Estimates for ideal, clean interfaces

Crystal; Method; Remark; Work of separation [J/m²]
cubic gallium antimonide (111)B deposited on hexagonal lithium phosphide (0001); ML-r2SCAN+rVV10; -; 1.16
P4mm BaTiO3(110) on I4/mmm Na2HgO2(110); ML-r2SCAN+rVV10; -; 0.77
tetragonal molybdenum monoboride (001) deposited on D03 LaMg3(110); ML-r2SCAN+rVV10; -; 2.89
bixbyite dysprosium oxide (110) deposited on orthorhombic lanthanum yttrium oxide (001); ML-r2SCAN+rVV10; -; 1.61
NaCl-type indium monotelluride (110) deposited on cubic cobalt monosilicide (110); ML-r2SCAN+rVV10; -; 1.44
tetragonal Nb5Se4(110) deposited on rhombohedral sodium bifluoride (01-12); ML-r2SCAN+rVV10; this method failed a lab check: work of separation; 0.4
oP10-CrB4(101) deposited on β-Co(100); ML-r2SCAN+rVV10; -; 4.29
3C-Ag(100) deposited on cubic LaNi2(100); ML-r2SCAN+rVV10; -; 2.16
R-3m HgIn(01-12) on P63/mmc Pm(0001); ML-r2SCAN+rVV10; -; 2.16
trigonal tellurium(10-10) deposited on trigonal hafnium disulfide (0001); ML-r2SCAN+rVV10; -; 0.23
tetragonal Ti5Te4(110) deposited on chalcopyrite CaGeN2(110); ML-r2SCAN+rVV10; this method failed a lab check: work of separation; 0.91
hexagonal aluminum nitride (11-20) deposited on orthorhombic Ca2Ga2O5(010); ML-r2SCAN+rVV10; -; 2.53
I4/mcm Ta2Si(211) on R-3m PdCoO2(0001); ML-r2SCAN+rVV10; -; 5.67
P-3m1 Ta2C(10-10) on I4/mmm Ba2ZrS4(001); ML-r2SCAN+rVV10; this method failed a lab check: work of separation; 2.24
tetragonal cobalt distannide (100) deposited on orthorhombic Nb3B4(001); ML-r2SCAN+rVV10; -; 2.92
tetragonal Rb2CaH4(001) deposited on cubic potassium bromide (100); ML-r2SCAN+rVV10; -; 0.31
tetragonal Ta3B2(100) deposited on cubic MgSe2(110); ML-r2SCAN+rVV10; this method failed a lab check: work of separation; 2.79
Fm-3m Co2FeAl(111) on P-3m1 BaMg2As2(0001); ML-r2SCAN+rVV10; this method failed a lab check: work of separation; 1.81
gold(111) on top of ditungsten boride (101); ML-r2SCAN+rVV10; this method has passed no lab check, and failed one on pairs that react; 3.27
P4/mmm FePt(101) on P63/mmc PtSn(10-10); ML-r2SCAN+rVV10; -; 2.2
Pnma Pd3B(001) on F-43m ZnS(110); ML-r2SCAN+rVV10; this method failed a lab check: work of separation; 1.3
hexagonal Ta4AlC3(0001) deposited on tetragonal dimolybdenum boride (211); ML-r2SCAN+rVV10; -; 5.52
I-42d AgGaS2(110) on Pnma Sr2Si(001); ML-r2SCAN+rVV10; -; 1.42
tantalum(110) on top of Re-terminated rhenium diboride (0001); ML-r2SCAN+rVV10; this method has passed no lab check, and failed one on pairs that react; 5.9
P4/mbm Mo3B2(201) on Pm-3m TiRu(110); ML-r2SCAN+rVV10; -; 5.36
silver(001) on top of nickel germanide (210); ML-r2SCAN+rVV10; this method has passed no lab check, and failed one on pairs that react; 1.88
H-phase Ti2AlN(0001) deposited on body-centered cubic tungsten(100); ML-r2SCAN+rVV10; -; 5.05
I4/mcm Hf2Ge(112) on P213 CoSi(111); ML-r2SCAN+rVV10; -; 4.22
titanium disilicide (010) (Fddd) deposited on hexagonal Ta2GaC(0001); ML-r2SCAN+rVV10; -; 4.16
rhombohedral titanium(III) oxide (01-12) deposited on orthorhombic disilicon dinitride oxide (100); ML-r2SCAN+rVV10; this method failed a lab check: work of separation; 3.14
Nowotny–Juza lithium zinc nitride (110) deposited on orthorhombic lanthanum indate (100); ML-r2SCAN+rVV10; -; 1.4
tetragonal Pt3Ge(211) deposited on cubic LaRh2(111); ML-r2SCAN+rVV10; -; 3.42